These calculated values have been blurred a little, so none is exact.

Modelling Al interstitial migration in indium(III) oxide (Ia-3, bixbyite, charge state +3) with approximate r2SCAN, one finds that the migration energy (Em) for three-dimensional transport is 1.65 eV.
As for In interstitial migration in calcium fluoride (Fm-3m, fluorite-type, charge state +1) (remark: r2SCAN's barrier changed by -0.34 eV from the smaller supercell to the larger, so it may not be converged in the cell's size), the migration energy (Em) for three-dimensional transport with approximate r2SCAN comes out at 2.0 eV.
We report the approximate HSE06 (−2/−1) thermodynamic transition level above the valence band edge for Cd substituting for Ga neighboring Ca substituting for Ga in wurtzite gallium nitride (P6_3mc) as 1.3 eV.
Approximate r²SCAN+rVV10 with HSE06 band edges conduction-band offset (GeSe minus CaMg2As2) for Pnma GeSe(001) on P-3m1 CaMg2As2(0001): -0.44 eV.
